Output of a DFT surrogate for known or invented materials (not first-principles results).

Calculations on a N-on-In antisite in GaInN₂ in P3m1, no. 156 (in the growth regime where the defect forms most readily) with ML-r2SCAN with HSE06 band edges (remark: further charges may be stable) yield a formation energy with Fermi level at valence band top (charge 0) of 5.39 eV.
With ML-r2SCAN, we obtain for Ta₂InB in R3̄m, no. 166 an interband ε2 (1.5 eV) of 23.5.
With ML-r2SCAN, we obtain for La₄Y₂ZnNi in Fdd2, no. 43 a resistivity times mean free path along worst axis of 38.1 ×10⁻¹⁶ Ω m².
Calculations on CaZn₅Sn₃ in Cmcm, no. 63 with ML-r2SCAN yield an absorption of a small sphere in water (700 to 1350 nm) of 2.89 μm²/μm³.
Calculations on Y₃Co₂Ge₄ in C2/m, no. 12 with ML-r2SCAN yield a universal anisotropy index of 0.49.
With ML-r2SCAN, we obtain for MgHf₃Zn₄ in Pmmm, no. 47 an estimated band gap with spin-orbit coupling of 0.00 eV.
Calculations on LiGaSeS in Cc with ML-r2SCAN yield an electron Frohlich coupling of 0.72.
Calculations on Cu₆SrWS₈ in F4̄3m, no. 216 with ML-r2SCAN yield a strongest infrared line of 407 cm-1.